Task: estimate the ML-r2SCAN+rVV10 result for Se-Ge-As glass (32 at.% Ge and 23 at.% As, balance Se) (remark: a learned potential made the glass).
Answer: formation energy -0.08 eV/atom

Q: What does ML-DD-RSH-CAM give for sulfur substituting for arsenic in As<sub>4</sub>Sr<sub>3</sub> (Fdd2, No. 43) (remark: further charges may be stable)?
A: The transition level above valence band (+1/0) is 0.50 eV.

Q: What does ML-HSE06 give for lithium substituting for cadmium in CdGa<sub>3</sub>N<sub>3</sub>O (P1, No. 1) (remark: further charges may be stable)?
A: The transition level above valence band (0/-1) is 0.67 eV.

Q: What does an ML model of a learned potential give for Si<sub>27.8</sub>Mg<sub>13.1</sub>O<sub>40.2</sub>N<sub>18.9</sub> glass?
A: The density is 2.70 g/cm³.

Q: What does ML-r2SCAN give for Al$_{2}$GaZnKP$_{4}$ (P3m1)?
A: The formation energy is -0.61 eV per atom.

Task: estimate the ML-r2SCAN+rVV10 result for Se-Ag glass (13 at.% Ag, balance Se) (remark: a learned potential made the glass).
Answer: density 5.00 g/cm³

Task: estimate the ML-r2SCAN result for Ir<sub>9</sub>PY<sub>2</sub> (R-3m, No. 166).
Answer: formation energy -0.51 eV per atom

Q: What does ML-r2SCAN+rVV10 give for a (1 1 4)-oriented AlBK<sub>2</sub>Te<sub>4</sub> surface (I-42m, No. 121)?
A: The surface energy is 0.36 J/m².

Task: estimate the ML-r2SCAN with HSE06 band edges result for a V<sub>2</sub>C/ZnO(10-10) stack (remark: this method failed a lab check).
Answer: electron barrier -0.11 eV

Task: estimate the ML-r2SCAN result for Hf and La on each other's sites in La2HfAl9 (P4/mmm) (charge: 0).
Answer: energy to exchange two nearby atoms 0.25 eV

Q: What does ML-r2SCAN+U give for CoO<sub>6</sub>Sr<sub>2</sub>Te (P2<sub>1</sub>/c, No. 14) (temp. 300 K)?
A: The isotopically pure lattice thermal conductivity is 2.69 W/(m K).

Q: What does ML-r2SCAN+rVV10 on a learned potential's paths give for S migration by the interstitial mechanism in LuY3S6 (P21/m) (path: the easiest)?
A: The migration barrier is 0.55 eV.

Task: estimate the ML-HSE06+SOC result for the junction between Al<sub>0.625</sub>In<sub>0.375</sub>As and In<sub>0.875</sub>Ga<sub>0.125</sub>As<sub>0.25</sub>P<sub>0.75</sub>, coherently strained to (110)-oriented In<sub>0.8125</sub>Ga<sub>0.1875</sub>P (remark: this method failed a lab check).
Answer: hole barrier from the first layer into the second -0.05 eV

Q: What does ML-r2SCAN give for the a-SiO<sub>2</sub>/a-HfO<sub>2</sub> interface with Gd–Ce oxide interlayer (cation ratio 75:25) (remark: a learned potential made the glass; this method failed a lab check; the HfO2 is largely crystalline)?
A: The threshold shift is -0.478 V.

Q: What does ML-r2SCAN give for a NbCr<sub>2</sub>/GaAs(001) stack?
A: The interface energy is 0.74 J/m².

Q: What does ML-r2SCAN+rVV10 give for the ML WSe<sub>2</sub>/Ni(111) interface?
A: The unrelaxed work of separation is 1.07 J/m².